Estimates, from a fitted model

Columns: ML-estimated enthalpy of formation [eV per atom]; ML-estimated volume per atom [Å^3]; ML-estimated hardness H [GPa]
Rb2TeBr4.93Cl1.07 is -1.22, 34.1, 0.73
Ag3SiSe4 (space group Pmn21) is -0.29, 24.0, 1.31
MnRh$_{3}$ is -0.20, 13.72, 2.65
AgCeF$_{4}$ (space group Fm$\bar{3}$m, no. 225) is -3.37, 14.98, 2.47
Cd$_{2}$N$_{6}$ is 0.53, 14.73, 1.80
Pt4Si is -0.40, 14.91, 4.50
NbHgBr$_{7}$ is -0.83, 31.5, 0.79
PtBr$_{2}$ (platinous bromide) is -0.32, 27.1, 0.95
DyAl20Fe2 is -0.19, 16.35, 4.62
Ni$_{2}$Pb is 0.04, 14.67, 3.22
Sb2WSe5 is -0.30, 25.5, 1.37
Ag3TeBr is -0.24, 24.2, 0.53
Gd$_{5}$Al$_{3}$ is -0.42, 26.3, 2.72
CrGaNi$_{2}$ is -0.21, 12.02, 2.86
CsAuCl$_{4}$ (caesium tetrachloroaurate) is -1.09, 31.0, 0.65
Ti$_{0.9642}$Al$_{0.0507}$S$_{2}$ is -1.44, 19.19, 1.62